crystal & symmetry & functional & Drude plasma frequency [eV] \\
\hline
Y2CoIr3Ru4 & Pnnm & ML-r²SCAN & 3.27 \\
Ge$_3$MoSe$_6$ & No. 13 & ML-r2SCAN+rVV10 & 1.27 \\
Pt$_3$Te$_{26}$ & No. 12 & ML-r2SCAN+rVV10 & 2.78 \\
Ca2Ag3Sn4 & Pmmm & ML-r²SCAN & 4.39 \\
As$_3$CuMn$_2$Mo$_3$Rh$_3$ & No. 87 & ML-r²SCAN & 2.34 \\
NiPrZn & No. 189 & ML-r²SCAN & 3.53 \\
Al$_7$HfPd$_3$Pt$_2$ & No. 6 & ML-r²SCAN & 4.27 \\
MgAgTe4 & C2/m & ML-r2SCAN+rVV10 & 4.51 \\